Surrogate-model predictions for real and hypothetical materials (not simulated directly)

[ML-DFT-r2SCAN] KH2PO4 (P-1, no. 2): CBM effective mass = 0.52 m0
[ML-r²SCAN+rVV10] C13H8CuN7S (P21/m): CBM effective mass = 4.3 m0
[ML-DFT-r2SCAN] LiCa2YSe4 (P2/m, no. 10): CBM effective mass = 0.44 m0
[ML-DFT-r2SCAN] TmAgSe2 (Pmn21, no. 31): CBM effective mass = 0.55 m0
[ML-r²SCAN+rVV10] Tl2Sn3I8 (C2/m, no. 12): CBM effective mass = 0.44 m0
[ML-DFT-r2SCAN] AgAuCu2O4 (Pm, no. 6): CBM effective mass = 1.21 m0
[ML-r²SCAN+rVV10] K3Mg2Pa3Sn2Sb10 (Imm2, no. 44): CBM effective mass = 1.50 m0
[ML-DFT-r2SCAN] Ca2Ag3AsO6 (C2/m, no. 12): CBM effective mass = 0.49 m0